Machine-learning estimates, not calculations

α2-Ti3Al(0001)/monoclinic Lu2WO6(100) by surrogate r2SCAN+rVV10 (remark: this method failed a lab check: work of separation) → ideal work of separation 1.8 J/m^2
tetragonal Pd4S(110)/B2 TiRe(110) by surrogate r2SCAN+rVV10 → ideal work of separation 4.9 J/m^2
hexagonal Sc5Si3(10-10)/orthorhombic Pd2B(101) by surrogate r2SCAN+rVV10 → ideal work of separation 3.6 J/m^2
P-3m1 Ta2C(0001) on I41/a CaMoO4(101) by surrogate r2SCAN+rVV10 (remark: this method failed a lab check: work of separation) → ideal work of separation 1.4 J/m^2